Machine-learning estimates for materials that may not exist

When the AlP(110)/PtZn interface is calculated with ML-r2SCAN with HSE06 band edges (remark: this method failed a lab check), the Schottky barrier height for electrons is 0.8 eV.